# Properties predicted by machine learning for real and hypothetical materials (not first-principles results)

## NiAl/BAs(110) stack
ML-r²SCAN results
specific interfacial energy: 1.66 J m-2

## VSb$_{2}$/InP(110) stack
ML-r²SCAN results
specific interfacial energy: 0.77 J m-2

## ScNi/4H-SiC(000$\bar{1}$) stack
ML-r²SCAN results
specific interfacial energy: 1.08 J m-2

## La3Sn7 on SiGe(001)
ML-r²SCAN results
specific interfacial energy: 0.35 J m-2

## HfZn$_{2}$/GaP(110) stack
ML-r²SCAN results
specific interfacial energy: 0.36 J m-2

## LaPd5 on Cd2SeTe(001)
ML-r²SCAN results
specific interfacial energy: -0.28 J m-2

## Ti2Pd3 on Si(001), with segregated Er
ML-r²SCAN results
specific interfacial energy: -0.11 J m-2

## WB$_{2}$/6H-SiC(0001) stack
ML-r²SCAN results
specific interfacial energy: 1.37 J m-2

## Nb3Ge on α-Ga2O3(0001)
ML-r²SCAN results
specific interfacial energy: -0.76 J m-2

## NbSi$_{2}$/Ga$_{2}$AsSb(001) stack
ML-r²SCAN results
specific interfacial energy: 1.46 J m-2

## Er/InGaAs$_{2}$(110) stack
ML-r²SCAN results
specific interfacial energy: -3.52 J m-2

## TaB on GaN(0001)
ML-r²SCAN results
specific interfacial energy: 1.69 J m-2

## Ti$_{5}$Si$_{3}$/GaN(0001) stack
ML-r²SCAN results
specific interfacial energy: 0.38 J m-2

## Sn/SiGe(001) stack
ML-r²SCAN results
specific interfacial energy: 0.53 J m-2

## Hf$_{4}$CuSi$_{4}$/ZnO(000$\bar{1}$) stack
ML-r²SCAN results
specific interfacial energy: -2.88 J m-2

## Ta$_{5}$Si$_{3}$/BAs(110) stack
ML-r²SCAN results
specific interfacial energy: 1.70 J m-2

## RhIn/InAlP$_{2}$(001) stack
ML-r²SCAN results
specific interfacial energy: 0.75 J m-2

## NbNi$_{3}$/6H-SiC(000$\bar{1}$) stack
ML-r²SCAN results
specific interfacial energy: 1.53 J m-2

## Hf$_{3}$Rh$_{5}$/Ge(110) stack
ML-r²SCAN results
specific interfacial energy: 0.62 J m-2

## Lu$_{3}$Si$_{5}$/AlP(110) stack
ML-r²SCAN results
specific interfacial energy: 0.25 J m-2

## ZrB$_{2}$/InAs(110) stack
ML-r²SCAN results
specific interfacial energy: 1.65 J m-2

## Tl/Ge(001) stack
ML-r²SCAN results
specific interfacial energy: 0.69 J m-2

## Co$_{2}$Si/Si(001) stack, with segregated Li
ML-r²SCAN results
specific interfacial energy: 0.52 J m-2

## Ta$_{2}$Ni/diamond(001) stack
ML-r²SCAN results
specific interfacial energy: 3.51 J m-2

## ErS/O-terminated diamond(001) stack
ML-r²SCAN results
specific interfacial energy: -5.18 J m-2

## Ni2In3 on ZnO(10-10)
ML-r²SCAN results
specific interfacial energy: 1.12 J m-2

## In on InP(110)
ML-r²SCAN results
specific interfacial energy: 0.37 J m-2

## Mo2N on O-terminated diamond(111)
ML-r²SCAN results
specific interfacial energy: -3.85 J m-2

## Pt$_{2}$Ge/InP(001) stack
ML-r²SCAN results
specific interfacial energy: 0.30 J m-2

## LaRu$_{2}$/ZnTe(001) stack
ML-r²SCAN results
specific interfacial energy: -1.14 J m-2

## TaB2 on ZnTe(001)
ML-r²SCAN results
specific interfacial energy: 1.37 J m-2

## AuAl$_{2}$/4H-SiC(0001) stack
ML-r²SCAN results
specific interfacial energy: 1.96 J m-2